Estimates, from a fitted model

Columns: ML-estimated band gap [eV]; ML-estimated thermal conductivity [W/(cm K)]; ML-estimated bulk modulus B [GPa]; ML-estimated polycrystalline Young's modulus [GPa]; ML-estimated hardness [GPa]
Ba12Y3Ta2P9O8, 1.2 0.0106 57 80 4.59
HgV2Se6, 0.40 0.0137 39.9 39.7 1.49
GeSn0.1Si0.9Te3, 0.75 0.0080 26.4 30.1 1.49
Cd0.98Hg0.02Sb, 0.48 0.0155 46.1 52 1.45
Na6CuCl8, 3.0 0.0139 23.7 29.5 0.92
cubic In2FeS2.95Se1.05 (space group Fd-3m), 1.3 0.0179 57 59 2.87
Cs2NaBi0.32Sb0.68Br6, 2.4 0.00268 15.5 20.8 0.66
monoclinic MoS0.6Te0.4O6 (space group C2/c), 2.9 0.0266 33.8 60 3.61